# Estimates from a network trained on simulations

According to ML-r2SCAN+rVV10 with HSE06 band edges, InAs (110) [F-43m]/TlCl (110) [Pm-3m] has a valence offset (film less substrate) of 1.7 eV.